Within ML-r2SCAN+rVV10 with HSE06 band edges, the Al-terminated LiAlO2(101) (γ-LiAlO2 structure)–V(110) interface is found to have a φ_Bn of 2.55 eV.